Calculated results with some random noise added

diamond cubic Si (Fd-3m), Au on Si's site next to interstitial Cr / approximate DFT-HSE06 / pair binding energy (positive means attraction) for Au(Si) (q = 0) + Crᵢ (q = +1) -> (Au(Si)–Crᵢ) (q = +1) 1.13 eV
monoclinic ZrO2 (P21/c), C on O's site next to Ta on Zr's site / approximate DFT-HSE06 / pair binding energy (positive means attraction) for neutral pair from neutral constituents 2.19 eV
4H-SiC (P63mc), O on C's site next to a vacancy of C / approximate DFT-HSE06 / pair binding energy (positive means attraction) for O(C) (q = 0) + V(C) (q = 0) -> (O(C)–V(C)) (q = 0) 2.38 eV
ferroelectric orthorhombic HfO₂, complex formed by a native oxygen interstitial and a titanium-for-hafnium substitution (Oᵢ–Ti(Hf)) / approximate DFT-HSE06 / pair binding energy (positive means attraction) for Ti(Hf) (q = -2) + Oᵢ (q = -2) -> (Ti(Hf)–Oᵢ) (q = -4) -0.63 eV
β-Ga₂O₃, complex formed by an oxygen vacancy and an indium-for-gallium substitution (V(O)–In(Ga)) / approximate DFT-HSE06 / pair binding energy (positive means attraction) for neutral pair from neutral constituents -0.07 eV
AlN, complex formed by a germanium-for-aluminum substitution and a carbon-for-nitrogen substitution (Ge(Al)–C(N)) / approximate DFT-HSE06 / pair binding energy (positive means attraction) for C(N) (q = -1) + Ge(Al) (q = -1) -> (C(N)–Ge(Al)) (q = -2) -0.25 eV
wurtzite GaN (P63mc), Mn on Ga's site next to P on N's site / approximate DFT-HSE06 / pair binding energy (positive means attraction) for Mn(Ga) (q = +1) + P(N) (q = 0) -> (Mn(Ga)–P(N)) (q = +1) 0.86 eV